Properties predicted by machine learning for known or invented materials

ML-r2SCAN+rVV10 with HSE06 band edges predicts that P2_1 HfZrO4(001) [ferroelectric hafnia (100)] on top of F-43m GaAs(111)B has a valence band offset (HfZrO4 relative to GaAs) of -4.04 eV.

ML-r2SCAN+rVV10 with HSE06 band edges gives Fm-3m RbCl(100) on top of C2/c SrAl4O7(100) a valence band offset (RbCl relative to SrAl4O7) of -0.54 eV.

ML-r2SCAN+rVV10 with HSE06 band edges gives I-42d CuGaS2(110) on top of 4H SiC(11-20) a valence band offset (CuGaS2 relative to SiC) of 0.38 eV.

ML-r2SCAN+rVV10 with HSE06 band edges gives F-43m GaP(100) on top of Pm-3m BaSnO3(110), lattice match 2 a valence band offset (GaP relative to BaSnO3) of 2.57 eV.

ML-r2SCAN+rVV10 with HSE06 band edges predicts that P6_3mc CdS(11-20) on top of Pm-3m SrTiO3(110) has a valence band offset (CdS relative to SrTiO3) of 1.02 eV.

ML-r2SCAN+rVV10 with HSE06 band edges gives F-43m GaSb(111)A on Fm-3m CdF2(111), fit 2 a valence band offset (GaSb relative to CdF2) of 5.12 eV.

ML-r2SCAN+rVV10 with HSE06 band edges predicts that Fddd SrN6(113) on top of P6_3mc ZnO(10-10) has a valence band offset (SrN6 relative to ZnO) of -0.16 eV.

ML-r2SCAN+rVV10 with HSE06 band edges gives P2_1/c LaTaO4(001) on top of Fd-3m Si(111), lattice match 3 a valence band offset (LaTaO4 relative to Si) of -3.57 eV.

ML-r2SCAN+rVV10 with HSE06 band edges gives Pmc2_1 AlGaN2(010) [wurtzite (10-10)] on top of Fddd Ag2SO4(011) a valence band offset (AlGaN2 relative to Ag2SO4) of 0.58 eV.

ML-r2SCAN+rVV10 with HSE06 band edges predicts that P4_2/nmc ZrO2(001) on top of Ia-3 Mg3P2(110) has a valence band offset (ZrO2 relative to Mg3P2) of -3.21 eV.

ML-r2SCAN+rVV10 with HSE06 band edges predicts that P4bm Ba2TiSi2O8(100) on top of Pca2_1 ZrO2(110), lattice match 3 has a valence band offset (Ba2TiSi2O8 relative to ZrO2) of -0.89 eV.

ML-r2SCAN+rVV10 with HSE06 band edges predicts that Fd-3m Gd2Sn2O7(110) on P21/m ZrS3(001) (remark: 4f levels left out) has a valence band offset (Gd2Sn2O7 relative to ZrS3) of -0.18 eV.

ML-r2SCAN+rVV10 with HSE06 band edges gives Pnma SrV2O6(100) on P-6m2 GaSe(0001) a valence band offset (SrV2O6 relative to GaSe) of -3.82 eV.

ML-r2SCAN+rVV10 with HSE06 band edges gives I-4 ZnIn2Te4(100) on top of I-42d CuInSe2(110) a valence band offset (ZnIn2Te4 relative to CuInSe2) of -0.31 eV.

ML-r2SCAN+rVV10 with HSE06 band edges gives I4/mmm SrO2(001) on top of Pnma SrZnO2(101) a valence band offset (SrO2 relative to SrZnO2) of -0.32 eV.

ML-r2SCAN+rVV10 with HSE06 band edges gives Fm-3m SrSe(100) on top of R-3m Bi2GeTe4(0001) a valence band offset (SrSe relative to Bi2GeTe4) of -0.04 eV.

ML-r2SCAN+rVV10 with HSE06 band edges gives Fm-3m BaF2(110) on top of R-3m Ba3Nb2O8(0001) a valence band offset (BaF2 relative to Ba3Nb2O8) of -2.33 eV.

ML-r2SCAN+rVV10 with HSE06 band edges gives Cmcm Ta3N5(001) on top of P4/nmm SrTiN2(001) a valence band offset (Ta3N5 relative to SrTiN2) of -0.07 eV.

ML-r2SCAN+rVV10 with HSE06 band edges predicts that Fd-3m Bi2Sn2O7(110) on top of P31c Ge3N4(10-10) has a valence band offset (Bi2Sn2O7 relative to Ge3N4) of -0.96 eV.

ML-r2SCAN+rVV10 with HSE06 band edges predicts that Pnma Sb2S3(100) on top of P2_1/c SrNb2O6(010) has a valence band offset (Sb2S3 relative to SrNb2O6) of 2.25 eV.

ML-r2SCAN+rVV10 with HSE06 band edges gives P4/nmm SrHBr(001) on P4/mmm K2PtCl4(001) a valence band offset (SrHBr relative to K2PtCl4) of -2.35 eV.

ML-r2SCAN+rVV10 with HSE06 band edges predicts that P4_2/nmc HfO2(001) on top of I4_1/amd HfSiO4(101) has a valence band offset (HfO2 relative to HfSiO4) of -0.69 eV.

ML-r2SCAN+rVV10 with HSE06 band edges gives Fm-3m CsH(110) on top of Fd-3m Ge(110), lattice match 2 a valence band offset (CsH relative to Ge) of -1.91 eV.

ML-r2SCAN+rVV10 with HSE06 band edges gives Pna2_1 ZnGeN2(100) on top of R-3m RbDyO2(10-14) (remark: 4f levels left out) a valence band offset (ZnGeN2 relative to RbDyO2) of 1.15 eV.

ML-r2SCAN+rVV10 with HSE06 band edges gives Cmc2_1 HfGeTe4(010) on top of P6_3mc InN(11-20) a valence band offset (HfGeTe4 relative to InN) of 1.16 eV.

ML-r2SCAN+rVV10 with HSE06 band edges predicts that R-3 MgPSe3(0001) on Fm-3m LiF(100) has a valence band offset (MgPSe3 relative to LiF) of 3.00 eV.

ML-r2SCAN+rVV10 with HSE06 band edges gives Fddd Ag2SO4(011) on R-3m Ba3V2O8(01-12), fit 2 a valence band offset (Ag2SO4 relative to Ba3V2O8) of 0.82 eV.

ML-r2SCAN+rVV10 with HSE06 band edges gives P4mm BaTiO3(100) on top of R-3m Ba3As2O8(01-12), lattice match 2 a valence band offset (BaTiO3 relative to Ba3As2O8) of 0.81 eV.

ML-r2SCAN+rVV10 with HSE06 band edges gives I4_1/amd ThCl4(001) on top of P4mm BaTiO3(110) a valence band offset (ThCl4 relative to BaTiO3) of -0.18 eV.

ML-r2SCAN+rVV10 with HSE06 band edges predicts that Fm-3m CaSe(100) on top of Fm-3m K2Te(110), lattice match 2 has a valence band offset (CaSe relative to K2Te) of -0.08 eV.

ML-r2SCAN+rVV10 with HSE06 band edges predicts that Pnma MoO3(100) on top of F-43m CuBr(110) has a valence band offset (MoO3 relative to CuBr) of -2.29 eV.

ML-r2SCAN+rVV10 with HSE06 band edges gives Cmcm DyCl3(010) on F-43m InP(111)B (remark: 4f levels left out) a valence band offset (DyCl3 relative to InP) of -3.58 eV.